# ML estimates for materials that may not exist (not first-principles results)

cubic Sc4C3(100)/rhombohedral cesium oxide (0001) stack by ML-r2SCAN+rVV10 (remark: this method failed a lab check) => work per unit area to separate the interface into two free surfaces 0.39 J/m^2
hexagonal niobium nitride (10-10)/hexagonal molybdenum ditelluride (0001) stack by ML-r2SCAN+rVV10 (remark: this method failed a lab check) => work per unit area to separate the interface into two free surfaces 0.45 J/m^2
orthorhombic CaAg(111)/orthorhombic yttrium orthoaluminate (001) stack by ML-r2SCAN+rVV10 (remark: this method failed a lab check) => work per unit area to separate the interface into two free surfaces 1.46 J/m^2
rhombohedral Pt2Te3(0001)/tetragonal silver aluminum selenide (101) stack by ML-r2SCAN+rVV10 (remark: this method failed a lab check) => work per unit area to separate the interface into two free surfaces 0.30 J/m^2
tetragonal zinc silicon arsenide (110)/monoclinic Ga4GeO8(001) stack by ML-r2SCAN+rVV10 (remark: this method failed a lab check) => work per unit area to separate the interface into two free surfaces 1.17 J/m^2
orthorhombic RuGa2(010)/hexagonal potassium arsenide (0001) stack by ML-r2SCAN+rVV10 (remark: this method failed a lab check) => work per unit area to separate the interface into two free surfaces 0.89 J/m^2
chalcopyrite silver aluminum telluride (110)/rhombohedral scandium borate (10-11) stack by ML-r2SCAN+rVV10 (remark: this method failed a lab check) => work per unit area to separate the interface into two free surfaces 0.71 J/m^2
orthorhombic arsenic pentoxide (100)/orthorhombic calcium titanate (010) stack by ML-r2SCAN+rVV10 (remark: this method failed a lab check) => work per unit area to separate the interface into two free surfaces 1.40 J/m^2
P4/mmm FePt(001) on I-42m Cu2ZnGeSe4(001) by ML-r2SCAN+rVV10 (remark: this method failed a lab check) => work per unit area to separate the interface into two free surfaces 2.15 J/m^2
1T-PtTe2(0001)/rhombohedral La4Ti3O12(10-14) stack by ML-r2SCAN+rVV10 (remark: this method failed a lab check) => work per unit area to separate the interface into two free surfaces 0.40 J/m^2
Pm-3m Ca3PN(110) on Im-3m W(111) by ML-r2SCAN+rVV10 (remark: this method failed a lab check) => work per unit area to separate the interface into two free surfaces 2.62 J/m^2
cubic gallium phosphide (110)/columbite-type calcium metaniobate (100) stack by ML-r2SCAN+rVV10 (remark: this method failed a lab check) => work per unit area to separate the interface into two free surfaces 0.60 J/m^2
wurtzite-stannite Cu2HgSiSe4(010)/tetragonal Ti4O5(001) stack, lattice match 2 by ML-r2SCAN+rVV10 (remark: this method failed a lab check) => work per unit area to separate the interface into two free surfaces 1.19 J/m^2
Fdd2 Sr3P4(110) on P63/mmc CaIn2P2(0001) by ML-r2SCAN+rVV10 (remark: this method failed a lab check) => work per unit area to separate the interface into two free surfaces 1.22 J/m^2
C2/c Y2SiO5(11-1) on P63/mmc WSe2(0001) by ML-r2SCAN+rVV10 (remark: this method failed a lab check) => work per unit area to separate the interface into two free surfaces 0.37 J/m^2
hexagonal niobium diselenide (0001)/orthorhombic AuSn4(001) stack by ML-r2SCAN+rVV10 (remark: this method failed a lab check) => work per unit area to separate the interface into two free surfaces 0.68 J/m^2
trigonal CaMg2Bi2(0001)/cubic cadmium telluride (110) stack by ML-r2SCAN+rVV10 (remark: this method failed a lab check) => work per unit area to separate the interface into two free surfaces 0.55 J/m^2
CsCl-type TiRe(110)/rhombohedral GST124(0001) stack by ML-r2SCAN+rVV10 (remark: this method failed a lab check) => work per unit area to separate the interface into two free surfaces 2.13 J/m^2
orthorhombic gadolinium aluminate (110)/trigonal silicon nitride (10-10) stack by ML-r2SCAN+rVV10 (remark: this method failed a lab check) => work per unit area to separate the interface into two free surfaces 3.23 J/m^2
tetragonal thulium oxyiodide (001)/monoclinic niobium diantimonide (20-1) stack by ML-r2SCAN+rVV10 (remark: this method failed a lab check) => work per unit area to separate the interface into two free surfaces 0.26 J/m^2
Chevrel-phase Mo3Te4(01-12)/orthorhombic HfGeTe4(010) stack by ML-r2SCAN+rVV10 (remark: this method failed a lab check) => work per unit area to separate the interface into two free surfaces 0.24 J/m^2
tetragonal HfSiS(001)/monoclinic Nb2Se(001) stack by ML-r2SCAN+rVV10 (remark: this method failed a lab check) => work per unit area to separate the interface into two free surfaces 0.71 J/m^2
P63/mmc Ti3Al(20-21) on Aem2 Bi2TeO5(100) by ML-r2SCAN+rVV10 (remark: this method failed a lab check) => work per unit area to separate the interface into two free surfaces 4.30 J/m^2
tetragonal titanium aluminide (001)/hexagonal silicon nitride (11-20) stack, lattice match 3 by ML-r2SCAN+rVV10 (remark: this method failed a lab check) => work per unit area to separate the interface into two free surfaces 4.12 J/m^2
cubic gallium phosphide (110)/monoclinic Gd3BiO3(100) stack by ML-r2SCAN+rVV10 (remark: this method failed a lab check) => work per unit area to separate the interface into two free surfaces 0.99 J/m^2
antifluorite sodium telluride (111)/orthorhombic platinum tetrafluoride (100) stack by ML-r2SCAN+rVV10 (remark: this method failed a lab check) => work per unit area to separate the interface into two free surfaces 1.56 J/m^2
tetragonal PdHg(110)/orthorhombic silver(III) oxide (010) stack by ML-r2SCAN+rVV10 (remark: this method failed a lab check) => work per unit area to separate the interface into two free surfaces 2.58 J/m^2
P42/mnm MgF2(110) on Fm-3m Au(111) by ML-r2SCAN+rVV10 (remark: this method failed a lab check) => work per unit area to separate the interface into two free surfaces 0.51 J/m^2
hexagonal chromium aluminum carbide (0001)/chalcopyrite copper aluminum ditelluride (110) stack by ML-r2SCAN+rVV10 (remark: this method failed a lab check) => work per unit area to separate the interface into two free surfaces 2.49 J/m^2
rutile-type ruthenium dioxide (100)/cubic CsHgF3(100) stack by ML-r2SCAN+rVV10 (remark: this method failed a lab check) => work per unit area to separate the interface into two free surfaces 1.18 J/m^2
tetragonal tin dioxide (110)/cubic rhodium silicide (100) stack, lattice match 3 by ML-r2SCAN+rVV10 (remark: this method failed a lab check) => work per unit area to separate the interface into two free surfaces 1.62 J/m^2
hexagonal boron nitride (0001)/orthorhombic antimony selenide (100) stack by ML-r2SCAN+rVV10 (remark: this method failed a lab check) => work per unit area to separate the interface into two free surfaces 0.25 J/m^2